Estimates for ideal, clean interfaces

* cubic LaZn(111) grown on hexagonal Nb4AlC3(0001): ML-estimated r2SCAN+rVV10 W_sep 2.9 J/m^2
* Fm-3m Rh2P(110) on Cmcm Hf3AlN(010): ML-estimated r2SCAN+rVV10 W_sep 4.3 J/m^2